Machine-learning estimates, not calculations

2H-WSe₂, defect pair of the vanadium interstitial and zinc substituting for tungsten | surrogate DFT-HSE06 | E_b (positive = bound) for n-type limit, E_F = E_c 2.38 eV
HfSiO4 in I41/amd, C on O's site next to Sr on Hf's site | ML-estimated DFT-HSE06 | E_b (positive = bound) for neutral defects 5.61 eV
4H-SiC in P63mc, As on C's site next to B on Si's site | surrogate DFT-HSE06 | E_b (positive = bound) for (As_C-B_Si)× formed from As_C• + B_Si′ 1.58 eV
cubic ZnS, molybdenum-magnesium pair (Mo_Zn–Mg_Zn) | ML-DFT-HSE06 | E_b (positive = bound) for (Mg_Zn-Mo_Zn)′ formed from Mg_Zn× + Mo_Zn′ 0.07 eV